crystal & space group & functional & remark & result \\
\hline
YGa/diamond(001) metal-semiconductor junction & - & ML-r2SCAN with HSE06 band edges & this method failed a lab check & barrier height ΦBn 4.24 eV \\
C10H10CuN4O6 & P21/c & ML-r2SCAN+rVV10 & - & effective hole mass 18.6 mₑ \\